ML estimates for known or invented materials.

ML-DFT (r2SCAN) gives rhombohedral AlS [R3̄m] an average electron effective mass of 0.57 m_e.